Surrogate-model predictions

Li on Be's site next to interstitial O in wurtzite BeO [P63mc] was studied in surrogate HSE06, where its binding energy for (Li_Be-O_i)^{0} from Li_Be^{-} + O_i^{+} (energy cost of separating the pair) equals 1.72 eV.
A zinc vacancy complexed with a scandium-for-gallium substitution (VZn–ScGa) in GaInO4Zn [P2/m] (ordered arrangement of the alloy atoms) was studied in ML-estimated HSE06, where its binding energy for (Sc_Ga-V_Zn)^{2-} from Sc_Ga^{0} + V_Zn^{2-} (energy cost of separating the pair) equals 0.11 eV.
Within ML-HSE06, manganese in an interstitial position complexed with hydrogen in an interstitial position (Mn_i–H_i) in zinc-blende SZn [F-43m] is found to have a binding energy for (H_i-Mn_i)^{+} from H_i^{+} + Mn_i^{0} (energy cost of separating the pair) of 1.37 eV.
Chlorine in an interstitial position complexed with a sulfur-for-oxygen substitution (Cl_i–S_O) in monoclinic Ga2O3 was studied in estimated HSE06 (remark: shallow levels aren't counted), where its (0/+) CTL above the VBM equals 2.88 eV.
A lanthanum-for-carbon substitution complexed with a boron-for-carbon substitution (LaC–BC) in zinc-blende CSi was studied in estimated HSE06, where its binding energy for (B_C-La_C)^{0} from B_C^{-} + La_C^{+} (energy cost of separating the pair) equals 1.23 eV.
Y_i diffusion in monoclinic HfO2 [P21/c] (q = +3) was studied in ML-predicted r2SCAN, where its migration barrier equals 2.32 eV.
A substitutional tellurium impurity complexed with a substitutional palladium impurity (TeSi–PdSi) in Si was studied in estimated HSE06, where its binding energy for (Pd_Si-Te_Si)^{2+} from Pd_Si^{0} + Te_Si^{2+} (energy cost of separating the pair) equals 0.85 eV.
Within ML-r2SCAN, P_i diffusion in corundum Al2O3 [R-3c] (q = +3) is found to have a migration barrier of 2.9 eV.